Sr2Ca2YScN2 [Pmc21] | ML-r2SCAN+rVV10 | solar absorptance at zero transmittance: 54.1 %
LaNi3Zn [I4mm] | ML-r²SCAN | solar absorptance at zero transmittance: 38.2 %